Approximate values from a learned model for known or invented materials (not calculations)

ML-r2SCAN+rVV10 with HSE06 band edges gives P2/c MgWO4(11-1) on P63/mmc MoTe2(0001) an Ev(MgWO₄) - Ev(MoTe₂) of -3.4 eV.

ML-r2SCAN+U gives triclinic Cu₂NiTaO₆ (P1, no. 1) an estimated energy gap of 0.4 eV.

ML-r²SCAN gives tetragonal Sc₂Pd₃Pt (P4/mmm, no. 123) an estimated energy gap of 0.0 eV.

ML-r²SCAN predicts that the (001) surface of Ca2MnVZn2P2 (P4/nmm) has a workfunction of 2.3 eV.

ML-r2SCAN with HSE06 band edges gives Ta_{Lu} in monoclinic LuTaO₄ (C2/c, no. 15) (remark: further charges may be stable) a (1-/0) thermodynamic transition level above the valence band edge of 5.2 eV.

ML-r2SCAN+rVV10 gives V_{O}× in rhombohedral Bi₃SbO₆ (R3̄m, no. 166) (O-rich) a formation enthalpy of 2.9 eV.

ML-r2SCAN+rVV10 predicts that tetragonal YSbS (I4/mmm, no. 139) has a formation enthalpy of -1.7 eV/atom.

ML-r2SCAN+rVV10 predicts that a (100) slab of triclinic Hg₇Al₃₂VTe₂₄ (P1, no. 1) has an E_surf of 0.5 J/m^2.

ML-r²SCAN gives a (112̄0) slab of rhombohedral GaCrF₆ (R3̄, no. 148) an E_surf of 1.1 J/m^2.

ML-r²SCAN gives Si and Pd on each other's sites in ScPd2Si (Fm-3m) (charge: 0) an energy cost of swapping two nearby atoms of 1.3 eV.

ML-r²SCAN gives tetragonal Sc₂IrPt₃Si₄ (P4̄m2, no. 115) an ωp of 4.0 eV.

ML-r2SCAN+rVV10 gives orthorhombic Ir₃Si₄ (100) on tetragonal BaHI (001) (remark: this method failed a lab check) a work of separation of 0.4 J/m^2.